All results below come from a machine-learned surrogate that estimates what the named method would give; none is a calculation or measurement. Some random noise has been added.

Estimated interfacial segregation energy for the Bi-on-Si substitution at the boundary between Si(001) and a film of amorphous La0.8Si0.2O1.6 (remark: an idealized interface; a learned potential made the glass) (surrogate r2SCAN): -0.1 eV.
As for the Fe-on-Hf substitution and a vacancy on the Si sublattice on neighbouring sites in HfSiO4, the pairing energy (isolated neutral defects minus neutral pair, positive if bound) with surrogate HSE06 comes out at 1.74 eV.
Result for P on the Si sublattice located at the SiGe(001)/TaC boundary (remark: an idealized interface), surrogate r2SCAN level, best-site segregation energy: -1.55 eV.
The predicted association energy (energy released on pairing, with all species neutral) for one Sc atom in an interstitial position as a nearest neighbour of interstitial Cu in SiGe, ordered as zinc blende (the real alloy is random), using surrogate HSE06, is 0.97 eV.
For the Mg-on-Si substitution at the interface of Si(001) with an overlayer of ScB12 (remark: an idealized interface), the surrogate r2SCAN best-site segregation energy is about -2.9 eV.
Question: For C-ended tungsten carbide-type WC(0001) covered first with 8.0e14 atoms/cm² of Al and then with Pd(001) (remark: this method has passed no lab check, and failed one on pairs that react), what is the relaxed adhesion energy (work per area to split the interface, minimized over which surface keeps the impurity) in surrogate r2SCAN+rVV10? Answer: about 2.8 J/m².
